Estimates, from a fitted model

ML-estimated band-gap energy [eV]:
Sr$_{8.007}$As$_{0.318}$Ge$_{2.043}$Bi$_{7.631}$Se$_{24}$: 0.74
Si$_{0.2}$W$_{0.8}$S$_{2}$: 1.76
Cs2Na0.9Li0.1YbCl6: 3.96
Si$_{0.1}$C$_{0.9}$: 4.38
Hf$_{3}$Nd$_{2}$K$_{2}$O$_{10}$: 5.18
Ni0.86Mg0.14O: 3.88
AgB3H2O5Cl2 (P21/c): 4.38
Na$_{2}$CdSi$_{2}$Se$_{6}$: 2.69
RbAsK$_{2}$: 0.85
Bi$_{4}$ScNaO$_{8}$: 2.88
Li6SbS5Cl: 2.73
Cd3(TeI)2: 2.35
CdICl: 4.20
Mg$_{2}$SbN$_{3}$: 2.76
RbPrTe$_{3.97}$Se$_{0.03}$: 0.93
KAg2.97Tl0.03Te2: 0.85
Cs2AgBr2Cl: 3.82
Ga$_{7}$Y$_{3}$Ca$_{4}$Ba$_{6}$O$_{25}$: 4.78
CsKSe: 2.90
Rb$_{0.11}$Cs$_{0.89}$PbI$_{3}$: 1.85
Li$_{4}$KC$_{3}$N$_{3}$O$_{4}$: 5.26
AgGa0.98Ge0.02S2: 2.67
CuO$_{3}$Sc: 1.73
CrTeAs: 0.31
Pd$_{0.75}$Pt$_{0.25}$S: 0.92
Cs2Bi0.09Sb0.91AgBr6: 2.14
AgLuCs$_{2}$Br$_{6}$: 4.31
Ti0.36Mg0.64N: 2.23
AgRb$_{2}$IBr$_{2}$: 3.35
Zn$_{0.8}$Ca$_{0.2}$WO$_{4}$: 3.85
N$_{2}$STi$_{2}$: 1.57
Ho$_{3}$NdO$_{6}$: 5.08